Machine-learning estimates, not calculations

When vacancy-assisted H on C sites (with V_C) in the +1 charge state in SiC (3C) is calculated with ML-r2SCAN, the rate-limiting migration barrier is 2.87 eV.
We ran ML-predicted HSE06 on P at an O site beside C at an O site in sinoite (Si2N2O) (remark: shallow levels aren't counted) and found that its ε(+2/+1) referenced to the valence band edge is 0.52 eV.
We ran ML-HSE06 on Fe on Al's site next to Zn on Al's site in wurtzite AlN and found that its binding energy evaluated at mid-gap is 0.09 eV.
We ran ML-estimated HSE06 on substitutional Zr on the Hf site paired with the H_i defect at nearest-neighbour distance in monoclinic HfO2 and found that its binding energy with pair and constituents neutral is 0.21 eV.
We ran surrogate HSE06 on Ge on Zn's site next to interstitial Zn in wurtzite ZnO (space group P63mc) and found that its energy gain upon Ge_Zn(+2) + Zn_i(+2) → Ge_Zn–Zn_i(+4) is -1.79 eV.
When the La_Ge-Cu_i complex in germanium is calculated with ML-HSE06 (remark: shallow levels aren't counted), the position of the +1/0 level above the VBM is 0.08 eV.
When mobile interstitial Y in the +3 charge state in zinc-blende CdTe is calculated with surrogate r2SCAN, the activation energy for migration is 1.04 eV.
When a complex of substitutional La on the In sublattice and W at an In site in CuAu-I ordered InGaAs2 (space group P-4m2) (an ordered alloy) is calculated with ML-HSE06, the pair binding energy (La_In(0) + W_In(+1) → La_In–W_In(+1)) is 0.15 eV.
We ran ML-HSE06 on the nearest-neighbour pair of S at a site normally held by O and substitutional P on the Si site in hafnon (HfSiO4) (remark: shallow levels aren't counted) and found that its +5/+3 thermodynamic level (from VBM) is 0.52 eV.
When O at an interstitial site next to Al on the In sublattice in zinc-blende InP is calculated with ML-predicted HSE06, the pair binding energy at total charge 0 is 0.4 eV.
When substitutional O on the N site immediately neighbouring Zr on the Ga sublattice in wurtzite GaN is calculated with ML-estimated HSE06, the E_B (neutral) is -0.15 eV.
When Sr substituting for Al next to an O vacancy in corundum (Al2O3) is calculated with surrogate HSE06, the binding energy at E_F = the conduction band's bottom is 0.87 eV.
When B on the Ga sublattice with a single Ga atom replacing Zn as its nearest neighbour in crystalline InGaZnO4, with Ga and Zn ordered in rows is calculated with ML-HSE06, the binding energy evaluated at mid-gap is 0.14 eV.
When a Li atom at an interstitial site beside O in place of one C atom in diamond (C) is calculated with estimated HSE06, the complex binding energy, O_C(0) + Li_i(+1) → O_C–Li_i(+1) is 2.09 eV.
When a complex of a Cd_B substitution and a Be_i interstitial in h-BN is calculated with estimated HSE06, the pair binding energy for a Fermi level at the valence band's top is 1.56 eV.
We ran ML-predicted HSE06 on a complex of Ca on the Zr site and a C atom at an interstitial site in monoclinic ZrO2 (space group P21/c) (remark: shallow levels aren't counted) and found that its (-1/-2) level measured from the valence band maximum is 3.57 eV.
When the 1NN complex of one Cl atom in place of a host O atom with Na at a site normally held by Sn in rutile SnO2 is calculated with ML-estimated HSE06, the binding energy when E_F lies at the valence band's top is 2.14 eV.
When an extra Cr atom between lattice sites and Re at a site normally held by W side by side in bulk 2H-WS2 is calculated with ML-HSE06 (remark: shallow levels aren't counted), the +1/0 level relative to the VBM is 1.31 eV.
When silver replacing a tin atom paired with sodium replacing a tin atom in α-SnO (space group P4/nmm) is calculated with ML-estimated HSE06, the pair binding energy at total charge -1 is 0.12 eV.
When a complex of substitutional Zn on the Hf sublattice and a Fe interstitial in HfZrO4 (space group Pc) (an ordered alloy) is calculated with ML-predicted HSE06, the complex binding energy for total charge +1 is 2.22 eV.
When a vacancy on the La site beside As in place of one La atom in A-La2O3 is calculated with estimated HSE06 (remark: shallow levels aren't counted), the (-3/-5) level measured from the valence band maximum is 4.16 eV.
We ran ML-estimated HSE06 on Te substituting for O immediately neighbouring the Si_O substitutional defect in ceria (CeO2) (space group Fm-3m) (remark: shallow levels aren't counted) and found that its transition level above valence band (+2/0) is 2.37 eV.
When Be at a site normally held by Mg and an extra Ni atom between lattice sites side by side in MgO (space group Fm-3m) is calculated with ML-estimated HSE06 (remark: shallow levels aren't counted), the CBM-referenced depth of ε(0/-1) is 0.37 eV.
We ran estimated HSE06 on Ba at a site normally held by Ge directly beside the As_O substitutional defect in α-quartz GeO2 (space group P3121) and found that its binding energy (positive if they attract) (between neutral defects) is 4.04 eV.